formula	space group	system	method	adsorption energy of N by r2SCAN [eV]
KAgSn3	I4mm	(110) surface	ML-r2SCAN meta-GGA	1.17